A fitted model's guesses (not calculations):

We ran ML-DD-r2SCANH with spin-orbit coupling on Be5Zn2Cd3S10 [P21] and found that its estimated band gap is 4.49 eV.
When NdRhTe [F-43m] is calculated with ML-HSE06 (remark: 4f levels left out), the estimated band gap is 1.01 eV.
We ran ML-HSE06 on Cs₃HgF₇ [Cm] and found that its estimated band gap is 1.27 eV.
We ran ML-HSE06 on FeS₃O₉ [Pma2] and found that its estimated band gap is 3.53 eV.
We ran ML-HSE06 on InGaAl₂Br₈ [P-3m1] and found that its estimated band gap is 4.00 eV.
We ran ML-HSE06 on ErAlGeO₅ [Pbam] (remark: 4f levels left out) and found that its estimated band gap is 5.92 eV.
When CsCoSbS3 [P21/c] is calculated with ML-HSE06, the estimated band gap is 2.49 eV.
When BaMgPt₂O₆ [P-31m] is calculated with ML-GW (G0W0@r2SCAN), the estimated band gap is 4.22 eV.
When Y8P7Ru8IO8 [Imma] is calculated with ML-HSE06, the estimated band gap is 0.00 eV.
When Cs4BrHF2 [Imma] is calculated with ML-HSE06, the estimated band gap is 4.34 eV.
We ran ML-HSE06 on magnesium pyrosulfate [P-1] and found that its estimated band gap is 7.84 eV.
When Mg₅CaIr₄O₁₈ [Pc] is calculated with ML-HSE06, the estimated band gap is 1.28 eV.
We ran ML-HSE06 on Mg₃(SO₄)₂(OH)₂ [I4/m] and found that its estimated band gap is 7.67 eV.
When RbNa2AgBr4 [Cmcm] is calculated with ML-HSE06, the estimated band gap is 4.11 eV.
When WPd₆Zn [P4/mmm] is calculated with ML-HSE06, the estimated band gap is 0.00 eV.
We ran ML-HSE06 on BiCdSe₂I [C2/m] and found that its estimated band gap is 1.89 eV.
When Ba₄MgN [C2/c] is calculated with ML-HSE06, the estimated band gap is 0.00 eV.
We ran ML-HSE06 on Mg₃CdTe₄ [I-42m] and found that its estimated band gap is 2.85 eV.
We ran ML-HSE06 on Ta₁₂Ni₉H₄Se₂₄S₁₂F₂ [R-3m] and found that its estimated band gap is 0.90 eV.
When Li4Be8As11 [P212121] is calculated with ML-HSE06, the estimated band gap is 0.64 eV.
We ran ML-HSE06 on TiPtO₄ [I4₁md] and found that its estimated band gap is 2.30 eV.
When Sn₅Te₇ [P2] is calculated with ML-HSE06, the estimated band gap is 0.00 eV.
We ran ML-HSE06 on Cs₂PoBr₂Cl₄ [I4/mmm] and found that its estimated band gap is 3.52 eV.
We ran ML-HSE06 on Sc₁₁Ta₃O₂₄ [Cmc2₁] and found that its estimated band gap is 5.00 eV.
We ran ML-HSE06 on CsHf₆Se₁₁N [C2/c] and found that its estimated band gap is 1.77 eV.
We ran ML-HSE06 on Rh₄B₃ [C2/m] and found that its estimated band gap is 0.00 eV.
When gallium niobate [I4₁/a] is calculated with ML-HSE06, the estimated band gap is 4.60 eV.
We ran ML-HSE06 on C₈H₈F₂Mg₂O₃ [Cc] and found that its estimated band gap is 5.16 eV.
When CsRbCrPd₂Se₅ [R-3m] is calculated with ML-HSE06, the estimated band gap is 0.05 eV.
When CsRbCdFe₄Br₁₆ [R3m] is calculated with ML-HSE06, the estimated band gap is 2.56 eV.
We ran ML-DD-r2SCANH with spin-orbit coupling on AcGa(PO₄)₂ [P-3] and found that its estimated band gap is 9.04 eV.
We ran ML-HSE06 on AuKPuS₃ [Cmcm] and found that its estimated band gap is 1.07 eV.